Estimates, from a fitted model

For each compound: ML-estimated melting point [K]; ML-estimated polycrystalline bulk modulus [GPa]; ML-estimated volume per atom [Å³]
Cr2SnO4 is 1777 129 11.9
Co2Cl is 1041 57 15.6
VAlZn2O6 (Cmc21) is 1402 112 11.2
CrAgS6As2 is 921 30.0 21
S4I2 (P21/c) is 438 10.5 31
SiBi is 792 37.9 28
Dy4Se3S4 is 1663 66 24
Ca0.3Sr0.7F2 (Fm-3m) is 1602 72 15.4
MnCrGaS4 is 1419 71 19.1
Cs2SbI5Cl is 855 12.4 43
AuI3 is 504 13.0 38
Hg0.03Ga1.97Te3 is 1058 32.3 31
KCa2TlI6 is 782 13.5 41
K3LaI6 is 825 11.2 46
EuSi is 1597 54 25
PbGdCs3Cl8 is 976 18.9 35
Ni3SrF8 is 1425 82 12.2
Pb2SeO5 is 1157 42.0 16.3
Nb2TeS2 is 1674 77 20
Nb0.2Ta0.8 is 2968 191 18.0
LuLaS3 is 1927 77 24
Gd2GeCl10 is 682 25.2 27
PtCs2S2 is 1145 36.1 30
LaO (Fm-3m) is 2685 130 17.1
YGe2Ir is 1778 131 18.7
GeB4Te7 is 927 32.8 25
GaInZnTe4 is 1099 32.9 31
SrAl is 1124 32.3 32
CuRbBr3 is 707 15.2 29
Cu4FeLa is 1117 96 15.8
Ag8GeO6 is 1064 83 15.1
SeGe4 is 804 42.3 23